Estimates for ideal, clean interfaces

Task: estimate the ML-predicted r2SCAN+rVV10 result for Cu2SnS3(010) on ZnAs(010).
Answer: work of separation 1 J/m²

Task: estimate the ML-predicted r2SCAN+rVV10 result for Hf2Si(001) on Mg3NF3(100) (remark: this method failed a lab check: work of separation).
Answer: work of separation 1.9 J/m²

Task: estimate the ML-predicted r2SCAN+rVV10 result for the CoAl(110)/WO3(010) (monoclinic tungsten trioxide structure) interface (remark: this method failed a lab check: a work of adhesion's change between two substrates).
Answer: work of separation 1 J/m²

Q: What does ML-predicted r2SCAN+rVV10 give for Cmcm NiB(111) on Pnma GdScO3(001) (remark: this method failed a lab check: work of separation)?
A: The work of separation is 1.6 J/m².

Q: What does ML-predicted r2SCAN+rVV10 give for CaCN2(01-12) on cubic C(100)?
A: The work of separation is 1.2 J/m².

Task: estimate the ML-predicted r2SCAN+rVV10 result for I-42d AgGaTe2(110) on R-3m RbYS2(10-14).
Answer: work of separation 0.4 J/m²

Q: What does ML-predicted r2SCAN+rVV10 give for P-3m1 Ag2F(01-11) on Pm-3m MgPd(110)?
A: The work of separation is 2.1 J/m².

Task: estimate the ML-predicted r2SCAN+rVV10 result for PtTe2(0001) on K2PdCl6(111) (remark: this method failed a lab check: work of separation).
Answer: work of separation 0.4 J/m²

Task: estimate the ML-predicted r2SCAN+rVV10 result for Pm-3m FeCo(110) on Fddd Sc2Se3(001) (remark: this method failed a lab check: work of separation).
Answer: work of separation 1.4 J/m²

Task: estimate the ML-predicted r2SCAN+rVV10 result for Co2AlSi2(01-11) on PaAs(100).
Answer: work of separation 2.3 J/m²

Q: What does ML-predicted r2SCAN+rVV10 give for Cmcm ScSi(001) on Fm-3m RbBr(100) (remark: this method failed a lab check: work of separation)?
A: The work of separation is 0.5 J/m².

Task: estimate the ML-predicted r2SCAN+rVV10 result for IrO2(100) on TiW(111) [bcc (111)].
Answer: work of separation 6.8 J/m²

Q: What does ML-predicted r2SCAN+rVV10 give for P63/mmc TlInS2(0001) on P63/mmc ScAl3C3(0001)?
A: The work of separation is 1.5 J/m².

Task: estimate the ML-predicted r2SCAN+rVV10 result for LiGa(110) on AlInAs2(001) [zincblende (100)] (remark: this method failed a lab check: work of separation).
Answer: work of separation 1.2 J/m²

Q: What does ML-predicted r2SCAN+rVV10 give for TiTe2(0001) on HfN(100)?
A: The work of separation is 1.5 J/m².

Q: What does ML-predicted r2SCAN+rVV10 give for R-3m RbSmS2(10-14) on R-3m KTbS2(10-14)?
A: The work of separation is 1 J/m².